Estimated by a model fitted to DFT

| crystal | space group | case | functional | remark | result |
|---|---|---|---|---|---|
| tetragonal SrTiO3 | - | Sb on the Sr sublattice as a nearest neighbour of the In-on-Ti substitution | surrogate HSE06 | - | binding energy evaluated at the conduction band's bottom -0.02 eV |
| α-Al2O3 | - | Zr-on-Al substitution paired with Cd substituting for Al at nearest-neighbour distance | surrogate HSE06 | - | binding energy (attraction positive) for Cd_Al(+1) + Zr_Al(+1) → Cd_Al–Zr_Al(+2) -0.12 eV |
| ZB GaAs | - | nearest-neighbour pair of substitutional Te on the As site and interstitial C | estimated HSE06 | - | binding energy associated with Te_As(+1) + C_i(0) → Te_As–C_i(+1) 0.24 eV |
| 2H-AlN | - | silicon on the nitrogen site next to yttrium in place of one aluminum atom | ML-estimated HSE06 | shallow levels aren't counted | ε(+3/+2) − E_V 1.17 eV |
| hexagonal La2O3 | P-3m1 | Si substituting for O in the first coordination shell of substitutional W on the La site | ML-HSE06 | - | charge-neutral pair binding energy 2.95 eV |
| monoclinic HfO2 | - | substitutional As on the O site paired with the Al_Hf substitutional defect at nearest-neighbour distance | ML-estimated HSE06 | shallow levels aren't counted | 0/-2 level relative to the VBM 2.91 eV |
| TaC | Fm-3m | In on the Ta site paired with a Ta vacancy, rock-salt | surrogate r2SCAN | - | long-range migration barrier 5 eV |
| monoclinic ZrO2 | P21/c | first-neighbour pair formed by one Si atom in place of a host Zr atom and S at a site normally held by O | estimated HSE06 | shallow levels aren't counted | +6/+4 level relative to the VBM 0.8 eV |